Estimates only: a machine-learned model predicted what each named method would give, and no value below is a calculation or measurement. Some random noise has been added.

For a system consisting of a complex of one vacancy and one Ge and three Se on adjoining lattice sites in Si (Fd-3m), the surrogate HSE06 full dissociation energy (cost of separating the cluster into a vacancy and individual dopants, all neutral) is about 8.41 eV.
Surrogate HSE06 predicts the pair binding energy for a single Re atom replacing Mo and one O atom adsorbed on the sheet on neighbouring sites in monolayer MoS2 (remark: all defects neutral) to be 0.7 eV.
The value we adopt for the surrogate HSE06 defect-pair binding energy (all species neutral, positive for attraction) of Co on the In sublattice with one Ge atom in place of a host In atom as its nearest neighbour in zinc-blende InP is 0.6 eV.
Using surrogate HSE06, we find that the neutral-pair binding energy (positive when the pair is more stable than its separate neutral parts) for the nearest-neighbour pair of the Au_Si substitutional defect and O at a site normally held by Si in silicon is 1.9 eV.
For one Ag atom in an interstitial position at the interface that Si(001) forms with Er5Si3 (remark: an idealized interface), surrogate r2SCAN gives the segregation energy per dopant atom as about -2.91 eV.
The surrogate r2SCAN data give the segregation energy (dopant energy at the best interface site minus that inside the semiconductor) for interstitial Mo at the interface of Si(111) with an overlayer of Ti5Sn3 (remark: an idealized interface) as -3.46 eV.
Next is monolayer MoTe2 with one Al atom in place of a host Te atom sitting right next to an added Nb atom on top of the layer, where surrogate HSE06 puts the pair dissociation energy (energy needed to split the neutral pair into isolated neutral defects) at 0.52 eV.
The relaxed film-substrate work of separation that surrogate r2SCAN assigns to the interface between W(110) and rock salt-type TiN(110) containing an amount of Mg equivalent to 0.45 ML (remark: not checked against measurements) is 2.3 J/m².
